Surrogate-model predictions for possibly hypothetical materials (not simulated directly).

Calculations on the Si0.09375Ge0.90625/InP interface on a (001) In0.25Ga0.75As substrate with ML-HSE06 + SOC (remark: this method failed a lab check) yield a conduction band offset ΔE_c (positive if lower in the first layer) of 0.03 eV.
With ML-DFT (r2SCAN), we obtain for the Ca2Ag7 (131) surface in Cmcm an E_ad of S using r²SCAN of -2.07 eV.